Rough figures, taken from calculations and perturbed at random.

The approximate HSE06 data give the binding energy (positive if they attract) (between neutral defects) for Cl on O's site next to Sn on Zn's site in wurtzite ZnO (P63mc) as -0.34 eV.
Checked the approximate r2SCAN+rVV10 with HSE06 band edges valence offset (film less substrate) for the scandium oxysulfide (0001)/chromium germanium telluride (0001) interface and got -0.7 eV.
Result for Bi$_{\mathrm{Si}}$–Cl$_{\mathrm{i}}$ in silicon-I (remark: Bi_Si–Cl_i(+2) is lower with its parts further apart), approximate r2SCAN level, metastable transition level above valence band (+2/+1): about 0.27 eV.
Question: For Sr$_{\mathrm{Hf}}$–H$_{\mathrm{i}}$ in monoclinic hafnium oxide (remark: the host may rearrange around Sr_Hf(0)), what is the binding energy (positive if they attract) (between neutral defects) in approximate HSE06? Answer: 5.02 eV.
For the electron barrier from the lower sheet into the upper of 1L-tin disulfide/1L-tungsten disulfide, approximate r2SCAN+rVV10 with HSE06 band edges yields -1.72 eV.
